- Hf5Ge3 on AlAs(001): ML-r2SCAN interfacial energy per unit area (γ_int) 0.64 J/m²
- rhombohedral Ag4As2Sr (space group No. 166): ML-r2SCAN predicted E_g 0.00 eV
- single-layer HfSe2/Cr (110): ML-r2SCAN+rVV10 rigid work of separation 1.88 J/m²
- orthorhombic C3CoHo3 (space group No. 51), (001) facet: ML-r2SCAN+D4 surface energy 1.42 J/m²
- trigonal BaO15Ti4Y4 (space group No. 165): ML-r2SCAN (remark: without LO-TO splitting) highest Γ-point phonon frequency 780 cm-1
- tetragonal B2Ir5Sc2Zn (space group No. 127), (211) facet: an ML model of the study of adsorption in HSE06+D4 (starting from r2SCAN's structures) energy of adsorption of NH3 from the D4-corrected HSE06 hybrid functional -1.52 eV
- Sc2HfTiOs4 (space group R-3m): ML-r2SCAN B_0 217 GPa
- a-Si0.5Y0.5O0.93N0.546: an ML model of a learned potential specific mass 4.15 g/cc
- tetragonal BiGe2HfO8 (space group No. 119): ML-r2SCAN (remark: without LO-TO splitting) highest Γ-point phonon frequency 837 cm-1
- rhombohedral Ba2Rh7 (space group No. 166), (0001) facet: ML-r2SCAN energy of oxygen adsorption with the regularized-restored SCAN (r²SCAN) functional -0.42 eV
- LiAgCl4 (space group C2/c): ML-HSE06 electronic dielectric constant 4.40
- bilayer MnS2: ML-r2SCAN+rVV10 (remark: this method failed a lab check) work of adhesion (W_ad) 0.301 J/m²